{"formula": "CaMgIr6B4", "sg": "Pmmm", "xc": "ML-DFT-r2SCAN", "Drude plasma energy ħΩ_p [eV]": 4.1}
{"formula": "La3Y3Ni4As4Rh15", "sg": "Immm", "case": "(013) surface", "xc": "ML-DFT-r2SCAN", "γ_surf [J/m²]": 1.6}
{"formula": "amorphous Co47Fe26B11Hf16", "xc": "ML-DFT-r2SCAN", "remark": "a learned potential made the glass", "formation energy E_f [eV per atom]": -0.1}
{"formula": "amorphous P0.46Ga0.3B0.24O1.96", "xc": "ML-r2SCAN with HSE06's shift", "remark": "a learned potential made the glass; this method failed a lab check", "predicted Eg (Tauc) [eV]": 6.1}
{"formula": "amorphous Si0.4Se0.4Te0.2", "xc": "ML-r2SCAN with HSE06's shift", "remark": "a learned potential made the glass; this method failed a lab check", "predicted Eg (Tauc) [eV]": 1.9}
{"formula": "amorphous Ta44Si34La22 oxide", "xc": "ML-DFT-HSE06", "remark": "a learned potential made the glass", "predicted bandgap with tail states [eV]": 5.1}
{"formula": "SrPtF6 (strontium platinum fluoride)", "sg": "R-3", "xc": "ML-DFT-r2SCAN", "effective mass of holes [m0]": 10}
{"formula": "K2Hf2Be8CoCuN10", "sg": "P-3", "xc": "ML-DFT-r2SCAN", "CBM effective mass [m0]": 1.5}